## amorphous Si79K21 oxynitride with 5% N
ML-r2SCAN with HSE06's shift results
remark: a learned potential made the glass; this method failed a lab check
estimated Tauc gap: 6.20 eV

## Tl(0001)/PbF2(111)
ML-r2SCAN+rVV10 with HSE06 band edges results
electron barrier: 1.72 eV

## Al0.375Ga0.625As/Al0.8125Ga0.1875As0.75Sb0.25 interface grown on Ge(110)
ML-HSE06 + SOC results
remark: this method failed a lab check
hole barrier from the first layer into the second: -0.24 eV

## Si0.6Sc0.4Te1.8 on Si3Ge
ML-r2SCAN with hybrid band edges results
remark: a learned potential made the glass; this method failed a lab check
electron barrier: 1.22 eV